Approximate values from a learned model for real and hypothetical materials.

When In<sub>2</sub>GeSe<sub>5</sub> [Cmce] is calculated with ML-DD-r2SCANH with spin-orbit coupling, the predicted band gap is 1.81 eV. When Ca2HfSe4 [I4/mmm] is calculated with ML-GW (G0W0 from r2SCAN), the predicted band gap is 1.37 eV. We ran ML-hybrid DFT (HSE06) on Ca<sub>2</sub>Mg<sub>3</sub>ReSnHO<sub>11</sub> [P1] and found that its predicted band gap is 3.18 eV. We ran ML-hybrid DFT (HSE06) on Sr<sub>2</sub>NpB<sub>5</sub>O<sub>7</sub>F<sub>9</sub> [Cmc2<sub>1</sub>] and found that its predicted band gap is 4.12 eV. When CaP2O6 [Cc] is calculated with ML-hybrid DFT (HSE06), the predicted band gap is 7.63 eV. We ran ML-hybrid DFT (HSE06) on Rb<sub>3</sub>ScO<sub>3</sub> [C2/m] and found that its predicted band gap is 3.93 eV. We ran ML-G0W0 with spin-orbit coupling on Pb<sub>3</sub>Ho<sub>2</sub>Sn<sub>3</sub>S<sub>12</sub> [Pmc2<sub>1</sub>] (remark: 4f levels left out) and found that its predicted band gap is 1.47 eV. We ran ML-hybrid DFT (HSE06) on Sr<sub>2</sub>ZnO<sub>2</sub>Te [P2<sub>1</sub>/m] and found that its predicted band gap is 3.07 eV. We ran ML-hybrid DFT (HSE06) on Ba<sub>2</sub>La<sub>2</sub>Hf<sub>4</sub>O<sub>11</sub> [Cmmm] and found that its predicted band gap is 0.00 eV. We ran ML-GW (G0W0 from r2SCAN+U) on ScTi<sub>6</sub>CrPb<sub>2</sub>O<sub>17</sub> [P-1] and found that its predicted band gap is 2.79 eV. When GaAsO<sub>3</sub> [Amm2] is calculated with ML-hybrid DFT (HSE06), the predicted band gap is 4.57 eV. When PbTb4Te3 [Pm-3m] is calculated with ML-hybrid DFT (HSE06) (remark: 4f levels left out), the predicted band gap is 0.00 eV. When Li<sub>3</sub>ZrNb<sub>2</sub>WO<sub>10</sub> [P4<sub>2</sub>/mnm] is calculated with ML-hybrid DFT (HSE06), the predicted band gap is 0.75 eV. When RbErMgCl6 [P312] is calculated with ML-hybrid DFT (HSE06) (remark: 4f levels left out), the predicted band gap is 6.77 eV. When KSnPbCl<sub>5</sub> [I4/mcm] is calculated with ML-hybrid DFT (HSE06), the predicted band gap is 3.43 eV. When AcYInTe4 [P1] is calculated with ML-hybrid DFT (HSE06), the predicted band gap is 0.72 eV. When CoK<sub>2</sub>S<sub>2</sub> [Ibam] is calculated with ML-hybrid DFT (HSE06), the predicted band gap is 3.36 eV. When Na<sub>4</sub>BiGe<sub>2</sub>Se<sub>6</sub> [C2] is calculated with ML-hybrid DFT (HSE06), the predicted band gap is 2.04 eV. We ran ML-hybrid DFT (HSE06) on Rb<sub>4</sub>I<sub>3</sub>F [P2/c] and found that its predicted band gap is 4.85 eV. When ZnAuO<sub>2</sub> [P-1] is calculated with ML-hybrid DFT (HSE06), the predicted band gap is 1.81 eV. We ran ML-hybrid DFT (HSE06) on MgNiF4 [Cmmm] and found that its predicted band gap is 6.45 eV. We ran ML-hybrid DFT (HSE06) on CsAl<sub>3</sub>As<sub>2</sub>Te<sub>2</sub> [P4<sub>2</sub>/mmc] and found that its predicted band gap is 1.55 eV. When In<sub>15</sub>Se<sub>15</sub>I<sub>2</sub>Br<sub>3</sub> [Pmm2] is calculated with ML-hybrid DFT (HSE06), the predicted band gap is 1.23 eV. We ran ML-hybrid DFT (HSE06) on KTlRe2O8 [P21] and found that its predicted band gap is 4.80 eV. When Eu<sub>4</sub>Co<sub>4</sub>O<sub>11</sub>F<sub>2</sub> [C2/c] is calculated with ML-hybrid DFT (HSE06), the predicted band gap is 2.12 eV. We ran ML-hybrid DFT (HSE06) on BaSr<sub>7</sub>Mn<sub>15</sub>BeP<sub>16</sub> [P1] and found that its predicted band gap is 1.09 eV. When Na<sub>2</sub>Cd<sub>3</sub>SnO<sub>6</sub> [C2/m] is calculated with ML-hybrid DFT (HSE06), the predicted band gap is 2.46 eV. We ran ML-G0W0 with spin-orbit coupling on InCd5Zn2KTe4Se5 [C2/m] and found that its predicted band gap is 1.62 eV. When BaAl<sub>2</sub>Te<sub>4</sub> [Fddd] is calculated with ML-hybrid DFT (HSE06), the predicted band gap is 2.53 eV. When Cs2Ba2CdSi2Te7 [Pnma] is calculated with ML-G0W0 with spin-orbit coupling, the predicted band gap is 2.53 eV. We ran ML-hybrid DFT (HSE06) on cubic K<sub>2</sub>GeF<sub>6</sub> and found that its predicted band gap is 8.88 eV. When BeNb<sub>3</sub>MoO<sub>11</sub> [Ccc2] is calculated with ML-hybrid DFT (HSE06), the predicted band gap is 1.91 eV.